Properties predicted by machine learning:

When LaP₄Sr₂Ta in Pmn2₁ (T = 300 K) is calculated with ML-r²SCAN, the lattice thermal conductivity κ_pure of isotopically pure material is 3.6 W m⁻¹ K⁻¹.

When As₂CaMnZn in P3m1 is calculated with ML-r²SCAN, the average lattice thermal conductivity κ_L at 300 K without isotope scattering (Boltzmann transport equation, r2SCAN) is 4.4 W m⁻¹ K⁻¹.

When CeAlTe2NO10 in C2/c is calculated with ML-r²SCAN, the average lattice thermal conductivity κ_L at 300 K without isotope scattering (Boltzmann transport equation, r2SCAN) is 2.79 W m⁻¹ K⁻¹.

When O₄SbSc in I4₁md (temperature: 300) is calculated with ML-r²SCAN, the average lattice thermal conductivity κ_L at 300 K without isotope scattering (Boltzmann transport equation, r2SCAN) is 21.1 W m⁻¹ K⁻¹.

We ran ML-r²SCAN on KLuS₆Zn₄ in R3̄m (temperature: 300) and found that its average lattice thermal conductivity κ_L at 300 K without isotope scattering (Boltzmann transport equation, r2SCAN) is 5.7 W m⁻¹ K⁻¹.

When Fe₂TiO₄ (iron orthotitanate) in C2/c (T = 300 K) is calculated with ML-r²SCAN+rVV10, the lattice thermal conductivity κ_pure of isotopically pure material is 7.4 W m⁻¹ K⁻¹.

When LaO₆RhSr₃ in R3̄c (T = 300 K) is calculated with ML-r²SCAN, the lattice thermal conductivity κ_pure of isotopically pure material is 3.9 W m⁻¹ K⁻¹.

When Ag₂CdS₂SiTe₂ in C2 (T = 300 K) is calculated with ML-r²SCAN, the lattice thermal conductivity κ_pure of isotopically pure material is 0.57 W m⁻¹ K⁻¹.

When LaNiO₆RuSr in Pc (T = 300 K) is calculated with ML-r²SCAN, the lattice thermal conductivity κ_pure of isotopically pure material is 4.0 W m⁻¹ K⁻¹.

We ran ML-r²SCAN on NpO₁₂Sc₆ in R3̄ (T = 300 K) and found that its lattice thermal conductivity κ_pure of isotopically pure material is 6.4 W m⁻¹ K⁻¹.

We ran ML-r²SCAN on BiCaO₆SrTa in P2₁ and found that its average lattice thermal conductivity κ_L at 300 K without isotope scattering (Boltzmann transport equation, r2SCAN) is 1.74 W m⁻¹ K⁻¹.

When CaRbS₃Si in C2/m (temperature: 300) is calculated with ML-r²SCAN, the average lattice thermal conductivity κ_L at 300 K without isotope scattering (Boltzmann transport equation, r2SCAN) is 1.59 W m⁻¹ K⁻¹.

We ran ML-r²SCAN on Ce₂Er₆Se₃Te₉ in P2₁/m (T = 300 K) and found that its lattice thermal conductivity κ_pure of isotopically pure material is 1.30 W m⁻¹ K⁻¹.

We ran ML-r²SCAN+rVV10 on AsBeLi in P4/nmm (T = 300 K) and found that its lattice thermal conductivity κ_pure of isotopically pure material is 9.3 W m⁻¹ K⁻¹.

When Hf₃La₃O₁₄PbSb in P3₁21 (temperature: 300) is calculated with ML-r²SCAN, the average lattice thermal conductivity κ_L at 300 K without isotope scattering (Boltzmann transport equation, r2SCAN) is 1.15 W m⁻¹ K⁻¹.

We ran ML-r²SCAN on Sr7HgTe8O32 in I-4 (temperature: 300) and found that its average lattice thermal conductivity κ_L at 300 K without isotope scattering (Boltzmann transport equation, r2SCAN) is 1.31 W m⁻¹ K⁻¹.

We ran ML-r²SCAN+rVV10 on Tl₂Se₃ (thallium(III) selenide) in Cc and found that its average lattice thermal conductivity κ_L at 300 K without isotope scattering (Boltzmann transport equation, r2SCAN) is 0.318 W m⁻¹ K⁻¹.

When Ba3HfPtRuO9 in C2/m (at 300 K) is calculated with ML-r²SCAN, the lattice thermal conductivity κ_pure of isotopically pure material is 4.3 W m⁻¹ K⁻¹.

When AsCa₃GaO₃ in P6₃/mmc is calculated with ML-r²SCAN+rVV10, the average lattice thermal conductivity κ_L at 300 K without isotope scattering (Boltzmann transport equation, r2SCAN) is 4.3 W m⁻¹ K⁻¹.

When Ge₂Se₆Te in R3 (T = 300 K) is calculated with ML-r²SCAN+rVV10, the lattice thermal conductivity κ_pure of isotopically pure material is 1.28 W m⁻¹ K⁻¹.

We ran ML-r²SCAN on Fe₂RbSe₃ in Pbcn (T = 300 K) and found that its lattice thermal conductivity κ_pure of isotopically pure material is 0.89 W m⁻¹ K⁻¹.

When Mo₂NaNdO₈ in P1̄ (T = 300 K) is calculated with ML-r²SCAN, the lattice thermal conductivity κ_pure of isotopically pure material is 1.34 W m⁻¹ K⁻¹.

When CaAsO4 in P-1 (at 300 K) is calculated with ML-r²SCAN, the lattice thermal conductivity κ_pure of isotopically pure material is 2.80 W m⁻¹ K⁻¹.

When MgHgSi2As4 in I-4 (at 300 K) is calculated with ML-r²SCAN, the lattice thermal conductivity κ_pure of isotopically pure material is 3.6 W m⁻¹ K⁻¹.